# Predictions of a model fitted to DFT for materials that may not exist

Calculations on the AlSb0.875As0.125–Ga0.1875Al0.8125Sb heterointerface, coherently strained to (110)-oriented InAs with ML-HSE06 with spin–orbit coupling (remark: this method failed a lab check) yield an electron barrier from the first layer into the second of -0.02 eV. With ML-HSE06 with spin–orbit coupling, we obtain for the InAs–In0.25Al0.75As0.1875Sb0.8125 heterointerface, coherently strained to (001)-oriented GaSb (remark: this method failed a lab check) an electron barrier from the first layer into the second of 1.40 eV. With ML-HSE06 with spin–orbit coupling, we obtain for the GaAs–GaSb0.25As0.75 heterointerface, coherently strained to (110)-oriented InP (remark: this method failed a lab check) an electron barrier from the first layer into the second of 0.14 eV. With ML-HSE06 with spin–orbit coupling, we obtain for the In0.3125Al0.4375Ga0.25As0.8125Sb0.1875–In0.875Al0.125As0.1875P0.8125 heterointerface, coherently strained to (110)-oriented InP (remark: this method failed a lab check) an electron barrier from the first layer into the second of -0.17 eV. With ML-HSE06 with spin–orbit coupling, we obtain for Si0.21875Ge0.78125/Si0.875Ge0.125 on Ge0.9Sn0.1(110) (remark: this method failed a lab check) an electron barrier from the first layer into the second of -0.29 eV. With ML-HSE06 with spin–orbit coupling, we obtain for the Al0.75Ga0.25As0.3125P0.5625Sb0.125–In0.375Al0.625As0.6875Sb0.3125 heterointerface, coherently strained to (001)-oriented GaAs0.75P0.25 (remark: this method failed a lab check) an electron barrier from the first layer into the second of 0.05 eV. With ML-HSE06 with spin–orbit coupling, we obtain for the In0.125Al0.875As0.25Sb0.75–In0.6875Ga0.3125As0.5P0.5 heterointerface, coherently strained to (001)-oriented GaSb (remark: this method failed a lab check) an electron barrier from the first layer into the second of -1.07 eV. Calculations on the In0.125Ga0.875As0.1875Sb0.8125–AlSb0.875As0.125 heterointerface, coherently strained to (001)-oriented GaSb with ML-HSE06 with spin–orbit coupling (remark: this method failed a lab check) yield an electron barrier from the first layer into the second of 0.69 eV. With ML-HSE06 with spin–orbit coupling, we obtain for the Ge–Ge0.84375Si0.15625 heterointerface, coherently strained to (001)-oriented Si0.96875Ge0.03125 (remark: this method failed a lab check) an electron barrier from the first layer into the second of -0.07 eV. Calculations on In0.8125Ga0.1875As/Al0.3125Ga0.6875P0.125Sb0.875 on Al0.3125Ga0.6875P(001) with ML-HSE06 with spin–orbit coupling (remark: this method failed a lab check) yield an electron barrier from the first layer into the second of 0.36 eV. Calculations on Al0.3125Ga0.6875As0.125Sb0.875/In0.375Al0.625As0.5Sb0.5 on InP(001) with ML-HSE06 with spin–orbit coupling (remark: this method failed a lab check) yield an electron barrier from the first layer into the second of -0.06 eV. Calculations on Al0.8125Ga0.1875As0.6875P0.3125/Hg0.3125Zn0.6875S0.125Se0.875 on GaAs(001) with ML-HSE06 with spin–orbit coupling (remark: this method failed a lab check) yield an electron barrier from the first layer into the second of -0.72 eV. Calculations on the Ga0.5In0.5As–Zn0.75Hg0.25Te heterointerface, coherently strained to (001)-oriented GaSb with ML-HSE06 with spin–orbit coupling (remark: this method failed a lab check) yield an electron barrier from the first layer into the second of 1.00 eV. With ML-HSE06 with spin–orbit coupling, we obtain for the In0.4375Ga0.5625As0.125P0.875–AlP0.375As0.625 heterointerface, coherently strained to (001)-oriented GaAs (remark: this method failed a lab check) an electron barrier from the first layer into the second of -0.18 eV. Calculations on the In0.625Al0.375As0.5625Sb0.4375–In0.0625Al0.9375As0.75Sb0.25 heterointerface, coherently strained to (001)-oriented GaSb with ML-HSE06 with spin–orbit coupling (remark: this method failed a lab check) yield an electron barrier from the first layer into the second of 0.26 eV. Calculations on the In0.125Al0.375Ga0.5As–AlSb heterointerface, coherently strained to (110)-oriented GaAs with ML-HSE06 with spin–orbit coupling (remark: this method failed a lab check) yield an electron barrier from the first layer into the second of -0.38 eV.